{"formula": "TaIr/3C-SiC(001) contact", "xc": "ML-r²SCAN with HSE06 band edges", "remark": "this method failed a lab check", "electron barrier [eV]": 0.66}
{"formula": "Zr2Ga on diamond(110)", "xc": "ML-r²SCAN with HSE06 band edges", "remark": "this method failed a lab check", "electron barrier [eV]": 4.32}
{"formula": "Hf5Si3/silicon(111) contact, with Ir segregated at the interface", "xc": "ML-r²SCAN with HSE06 band edges", "remark": "this method failed a lab check", "electron barrier [eV]": 0.47}
{"formula": "HfRh/H-terminated diamond(001) contact", "xc": "ML-r²SCAN with HSE06 band edges", "remark": "this method failed a lab check", "electron barrier [eV]": 4.40}